# Output of a DFT surrogate for possibly hypothetical materials

ML-TASK predicts that cadmium magnesium selenide (CdMg3Se4) in P-43m, #215 has a predicted band gap Eg of 3.93 eV.
ML-DFT (r2SCAN) predicts that Ti2ZrY2Cu2As4 in Pm, #6 has a predicted band gap Eg of 0.00 eV.